Machine-learning estimates, not calculations

Formula & Case & Theory & Result \\
\hline
gallium nitride & fluorine–strontium complex (Fᵢ–Sr(Ga)) & ML-estimated HSE06 hybrid DFT & pair binding energy ((Sr(Ga)–Fᵢ)× from Sr(Ga)′ + Fᵢ•, energy cost of separating the pair) 1.26 eV \\
m-hafnium oxide & molybdenum–arsenic complex (Mo(Hf)–As(O)) & ML-predicted HSE06 hybrid DFT & pair binding energy (neutral pair from neutral constituents, energy cost of separating the pair) 2.01 eV \\